Estimates for ideal, clean interfaces

P63/mmc Mg(0001) on Cmcm LaRh(010); ML-estimated r2SCAN+rVV10; work of separation: 1.3 J/m²
orthorhombic Pd₇Se₄ (010) on top of hexagonal cadmium sulfide (101̄0); ML-estimated r2SCAN+rVV10 (remark: this method failed a lab check: work of separation); work of separation: 1.1 J/m²
cubic lithium fluoride (100) on top of tetragonal strontium disulfide (001); ML-estimated r2SCAN+rVV10; work of separation: 0.2 J/m²
cubic cadmium telluride (110) on top of tetragonal boron arsenate (100); ML-estimated r2SCAN+rVV10; work of separation: 0.4 J/m²
Pm-3m ScAl3(111) on Fm-3m Co2MnSn(111); ML-estimated r2SCAN+rVV10; work of separation: 3.9 J/m²
cubic beryllium telluride (111)B on top of rhombohedral RbDyS₂ (0001); ML-estimated r2SCAN+rVV10; work of separation: 0.5 J/m²
tetragonal Pt₃Ge (112) on top of cubic scandium monoselenide (100); ML-estimated r2SCAN+rVV10; work of separation: 2.4 J/m²
cubic sodium (110) on top of cubic palladium diarsenide (100); ML-estimated r2SCAN+rVV10; work of separation: 1.5 J/m²
Pbam Ru5Si3(010) on Im-3m W(110); ML-estimated r2SCAN+rVV10; work of separation: 5.1 J/m²
tetragonal SrNb₄O₆ (001) on top of tetragonal indium (110); ML-estimated r2SCAN+rVV10; work of separation: 0.9 J/m²
I4/mcm W5Si3(110) on Pm-3m ScPt(110); ML-estimated r2SCAN+rVV10; work of separation: 3.4 J/m²
cubic thorium monophosphide (100) on top of cubic lead selenide (110); ML-estimated r2SCAN+rVV10 (remark: this method failed a lab check: work of separation); work of separation: 1.1 J/m²
orthorhombic iridium monosilicide (010) on top of tetragonal copper zinc germanium selenide (101); ML-estimated r2SCAN+rVV10 (remark: this method failed a lab check: work of separation); work of separation: 1.9 J/m²
orthorhombic Nb₂B₃ (010) on top of trigonal selenium (101̄0); ML-estimated r2SCAN+rVV10 (remark: this method failed a lab check: work of separation); work of separation: 3.4 J/m²
Cmcm V2B3(010) on Pm-3n V3Ge(100); ML-estimated r2SCAN+rVV10; work of separation: 5 J/m²
cubic sodium (110) on top of hexagonal Ba₄Ta₂O₉ (101̄0); ML-estimated r2SCAN+rVV10 (remark: this method failed a lab check: work of separation); work of separation: 0.4 J/m²